{"compound": "tetragonal Fe4 Mn1 P2 Si1", "space_group": "I4/mcm", "method": "ML-r²SCAN", "plasma frequency [eV]": 2.75}
{"compound": "trigonal C1 Se2 Ti2", "space_group": "P3221", "method": "ML-r²SCAN+rVV10", "plasma frequency [eV]": 1.69}
{"compound": "monoclinic Al7 Au4 Ca3", "space_group": "C2/m", "method": "ML-r²SCAN", "plasma frequency [eV]": 4.06}
{"compound": "hexagonal Hf1 Mo1 Ni6", "space_group": "P-6m2", "method": "ML-r²SCAN", "plasma frequency [eV]": 2.95}
{"compound": "tetragonal Mg9 Pt3 Ru7 Zr9", "space_group": "I4mm", "method": "ML-r²SCAN", "plasma frequency [eV]": 2.66}
{"compound": "orthorhombic C4 Mg3 Sc8 Y4 Zn1", "space_group": "Immm", "method": "ML-r²SCAN", "plasma frequency [eV]": 1.50}
{"compound": "LuRu2Sn2", "space_group": "I4/mmm", "method": "ML-r²SCAN, from the Fermi surface", "⟨ωp⟩ [eV]": 4.02}
{"compound": "orthorhombic Eu2 Si1", "space_group": "Pnma", "method": "ML-r²SCAN", "plasma frequency [eV]": 0.66}
{"compound": "tetragonal Mn1 Mo1 Sc1", "space_group": "I4/mmm", "method": "ML-r²SCAN", "plasma frequency [eV]": 2.73}
{"compound": "tetragonal Co1 Cu1 La1 Si2", "space_group": "P-421m", "method": "ML-r²SCAN", "plasma frequency [eV]": 3.73}
{"compound": "Y6CS3Pt2", "space_group": "P4mm", "method": "ML-r²SCAN+rVV10", "plasma frequency [eV]": 3.21}
{"compound": "H8Ir2Au", "space_group": "C2/m", "method": "ML-r²SCAN", "plasma frequency [eV]": 4.03}
{"compound": "tetragonal Cu2 Ga1 Hf2 Ir1 Mo3", "space_group": "P4/mmm", "method": "ML-r²SCAN", "plasma frequency [eV]": 3.65}
{"compound": "monoclinic Ba1 Rh1 Si2", "space_group": "P21/m", "method": "ML-r²SCAN", "plasma frequency [eV]": 3.38}
{"compound": "NbMnAu6", "space_group": "P4/mmm", "method": "ML-r²SCAN", "plasma frequency [eV]": 4.10}
{"compound": "hexagonal Cu1 P2 Ti6", "space_group": "P-62m", "method": "ML-r²SCAN", "plasma frequency [eV]": 2.73}